# Output of a DFT surrogate for materials that may not exist (not calculations)

ML-r²SCAN+rVV10 with HSE06 band edges run on ML gallium(II) sulfide contacted by scandium (0001) (remark: this method failed a lab check) finished: Schottky barrier Φn = 1.62 eV
ML-r²SCAN+rVV10 run on calcium bromide (100) [Pnnm] on Ba2NF (0001) [R-3m] (remark: this method failed a lab check) finished: ideal work of separation = 0.62 J/m^2